Approximate values from a learned model (not calculations).

Formula  Theory  Remark  Formation energy [eV/atom]
a-Si0.29As0.08Te0.44Se0.19  ML-r2SCAN+D3  a learned potential made the glass  -0.08
a-Si0.43Mg0.22Y0.18La0.17O1.605  ML-r2SCAN  a learned potential made the glass  -3.26
a-Si0.72Ti0.16Ta0.12O2.06  ML-r2SCAN  a learned potential made the glass  -2.94
a-La0.55Si0.4Al0.05O1.7  ML-r2SCAN  a learned potential made the glass  -3.43
amorphous Si71La22Ta7 oxide  ML-r2SCAN  a learned potential made the glass  -3.09
amorphous Si94Sc6 oxynitride with 13% N  ML-r2SCAN  a learned potential made the glass  -2.66
a-Al0.49Y0.33Si0.18O1.59  ML-r2SCAN  a learned potential made the glass  -3.33
a-Al0.66Ti0.19Si0.15O1.67  ML-r2SCAN  a learned potential made the glass  -3.09
a-Ga0.04As0.14Te0.11Se0.71  ML-r2SCAN+D3  a learned potential made the glass  0.00
a-As0.19Sb0.05Se0.76  ML-r2SCAN+D3  a learned potential made the glass  0.01
a-Si0.21As0.18S0.61  ML-r2SCAN+D3  a learned potential made the glass  -0.42
a-Si0.35Al0.31Hf0.23Ta0.11O1.9  ML-r2SCAN  a learned potential made the glass  -3.05
amorphous Al90La10 oxide  ML-r2SCAN  a learned potential made the glass  -3.19
amorphous Sb oxide  ML-r2SCAN  a learned potential made the glass  -1.75
a-Sr0.37Te0.36Mg0.27O1.36  ML-r2SCAN  a learned potential made the glass  -2.37
a-SiMgSrOxNy (Si:Mg:Sr = 44:32:24, O:N = 65:35)  ML-r2SCAN  a learned potential made the glass  -2.34